Rough figures, taken from calculations and perturbed at random.

The approximate HSE06 binding energy of the complex (C_Ga⁺¹ + Si_Ga⁺¹ + e⁻ -> (C_Ga-Si_Ga)⁺¹, energy cost of separating the pair) for a nearest-neighbor C_Ga–Si_Ga pair in gallium nitride is 0.4 eV.
With approximate HSE06, the dopant segregation energy (interface minus Si bulk) for Be in place of Ge or Si at the interface of Ge on Si(111) (1.95×10¹⁴ per cm²) is about -1.25 eV.
Approximate r2SCAN puts the activation energy of diffusion for Ga migration by the vacancy mechanism in Ru (P63/mmc, hcp, on Ru's site, paired with a vacancy of Ru) at about 5.22 eV.
For a nearest-neighbor Si_Hf–Si_Hf pair in monoclinic hafnium oxide, the approximate HSE06 binding energy of the complex (Si_Hf⁰ + Si_Hf⁰ -> (Si_Hf-Si_Hf)⁰, energy cost of separating the pair) is 0.7 eV.
Using approximate HSE06, we find that the binding energy of the complex (neutral pair from neutral constituents, energy cost of separating the pair) for a nearest-neighbor Ge_Ga–Si_Ga pair in gallium nitride is about -0.59 eV.
The approximate HSE06 number for the dopant segregation energy (interface minus Si bulk) of Te in place of Ge or Si at the interface of Si0.5Ge0.5 on Si(111) (1.95×10¹⁴ per cm²) (remark: the alloy is an ordered stand-in) is about -0.01 eV.
Within the approximate r2SCAN approximation, the 3D migration barrier for Ru migration by the vacancy mechanism in Ir (Fm-3m, fcc, on Ir's site, paired with a vacancy of Ir) takes the value about 3.06 eV.
At the approximate HSE06 level, the binding energy of the complex (F_O⁻¹ + Si_Hf⁻² -> (F_O-Si_Hf)⁻³, energy cost of separating the pair) for F on O's site next to Si on Hf's site in HfZrO4 (Pc, an ordered alloy) (remark: some electrons of F_O–Si_Hf(-3) may be the host's own; some electrons of Si_Hf(-2) may be the host's own) is 0.87 eV.
For a nearest-neighbor V_Se–V_Zn pair in zinc selenide, the binding energy of the complex (E_F = E_v + E_g/2, energy cost of separating the pair) expected from approximate HSE06 is 2.41 eV.
This section concerns F on O's site next to La on Hf's site in HfO2 (Pca21), whose binding energy of the complex (neutral pair from neutral constituents, energy cost of separating the pair) in approximate HSE06 is 4.97 eV.
For reference, the approximate r2SCAN unrelaxed W_sep for crystalline Ni3Ta on amorphous ZrO2 (remark: a learned potential made the glass) is 2.70 J m⁻².
For reference, the approximate r2SCAN binding energy of the complex (F_O⁺¹ + F_O⁺¹ -> (F_O-F_O)⁺², energy cost of separating the pair) for a nearest-neighbor F_O–F_O pair in alpha-quartz silica (P3₂21, #154) is -0.6 eV.
The short answer is that the approximate r2SCAN 3D migration barrier for diffusion of the O_N-V_N complex in titanium nitride is about 3.3 eV.
Method: approximate HSE06; property: ΔE_m ([0 0 1] direction); structure: silver hopping between interstitial positions in zircon-type hafnium silicate (I4₁/amd, #141, net charge 0, unpaired electrons: 1); value: about 0.17 eV.
Density functional theory with approximate r²SCAN+rVV10 puts the W_sep for corundum-type Al₂O₃(0001) covered by Ru(0001) (remark: this method failed a lab check: a work of adhesion's change between two substrates) at 1.07 J m⁻².
